## Zn3Mg11S13 in P1, temperature: 300
ML-r²SCAN results
mean κ$_{lat}$ at 300 K with no phonon–isotope scattering (r2SCAN phonon BTE): 7 W/mK

## BeI$_{2}$ in P4$_{2}$/nmc, #137, temperature: 300
ML-r2SCAN+rVV10 results
mean κ$_{lat}$ at 300 K with no phonon–isotope scattering (r2SCAN phonon BTE): 6 W/mK